These calculated values have been blurred a little, so none is exact

approximate HSE06 gives Cu on Zn's site next to S on O's site in wurtzite ZnO (P63mc) (remark: Cu_Zn–S_O can rearrange into a lower defect) an E(0/1+) - E_VBM of 0.68 eV.
approximate HSE06 predicts that the Zn(Ga)–Ga(i) pair in β-gallia (remark: at or just beyond a band edge in HSE06) has an E(0/2+) - E_VBM of 4.67 eV.
approximate HSE06 gives the La(Hf)–H(i) pair in zircon-type hafnium orthosilicate an E(2−/0) - E_VBM of 4.57 eV.
approximate HSE06 predicts that the H(i)–H(i) pair in hexagonal boron nitride has an E(2−/0) - E_VBM of 4.58 eV.